Estimates, from a fitted model

For each compound: ML-estimated E_g [electron-volts]; ML-estimated bulk modulus [GPa]; ML-estimated formation enthalpy [eV/atom]; ML-estimated volume per atom [Å³]
HgO0.99S0.01: 2.2 45 -0.48 16.1
silicon monoselenide: 1.4 27 -0.43 24
BIn₃S₉W: 2.3 24 -0.60 24
KLaO₆Si₂: 6.8 66 -3.28 14.6
CsZn3.96Cd0.04In5Te12: 1.6 25 -0.53 33
K₂LiP: 1.5 20 -0.52 28
Ag1.16Cu1.84FS4 (Pmn21): 1.7 54 -0.43 18.2
Ca₂MoO₆Sr: 2.8 120 -2.91 13.5